Task: estimate the ML-HSE06 result for tetragonal Ba5Y8Mn4O21 [I4/m].
Answer: estimated band gap 3.29 eV